ML estimates for known or invented materials:

We ran ML-r2SCAN on Cr2Ni5Ag (Amm2) and found that its universal anisotropy factor A_U is 0.35. We ran ML-r2SCAN on Nb3TaLa8 (P1) and found that its universal anisotropy factor A_U is 0.80. We ran ML-r2SCAN on Na2SrCa6Mg6Al2O7 (R-3m) and found that its universal anisotropy factor A_U is 0.58. We ran ML-r2SCAN on YbAuGa (Pnma) and found that its universal anisotropy factor A_U is 0.57. When MgGaAl (I41/amd) is calculated with ML-r2SCAN, the universal anisotropy factor A_U is 0.272. We ran ML-r2SCAN on CeTh2MgTiN6 (P21/m) and found that its universal anisotropy factor A_U is 0.46. When ZnSi(BO3)2 (R-3) is calculated with ML-r2SCAN, the universal anisotropy factor A_U is 2.16. When LaZnCuGe2 (I-4m2) is calculated with ML-r2SCAN, the universal anisotropy factor A_U is 0.270.